Estimates for ideal, clean interfaces

According to ML-estimated r2SCAN+rVV10, ScAlO$_{3}$(100) (Pnma) covered by TaSe$_{3}$(001) (P2$_{1}$/m) (remark: this method failed a lab check: work of separation) has a work of separation of 0.63 J/m².
At the ML-estimated r2SCAN+rVV10 level, Os(0001)/MgGa$_{2}$O$_{4}$(001) (spinel type) (remark: this method failed a lab check: a work of adhesion's change between two substrates) shows a work of separation of 1.17 J/m².
According to ML-estimated r2SCAN+rVV10, MgB$_{4}$(001) (Pnma) covered by HoTl(111) (Pm$\bar{3}$m) (remark: this method failed a lab check: work of separation) has a work of separation of 2.47 J/m².
According to ML-estimated r2SCAN+rVV10, BeTe(100) (F$\bar{4}$3m) covered by Mg$_{3}$NF$_{3}$(100) (Pm$\bar{3}$m) has a work of separation of 1.51 J/m².
According to ML-estimated r2SCAN+rVV10, HfO$_{2}$(100) (P4$_{2}$/nmc) covered by W$_{2}$C(010) (Pbcn) (remark: this method failed a lab check: work of separation) has a work of separation of 2.53 J/m².
According to ML-estimated r2SCAN+rVV10, Zr$_{5}$Al$_{3}$C(10$\bar{1}$1) (P6$_{3}$/mcm) covered by FePt(101) (P4/mmm) has a work of separation of 3.41 J/m².
According to ML-estimated r2SCAN+rVV10, Pa-3 MgSe2(110) on P42/mnm MgH2(110) has a work of separation of 0.98 J/m².
According to ML-estimated r2SCAN+rVV10, LuNbO$_{4}$(110) (C2/c) covered by Zr$_{5}$Te$_{4}$(110) (I4/m) (remark: this method failed a lab check: work of separation) has a work of separation of 0.84 J/m².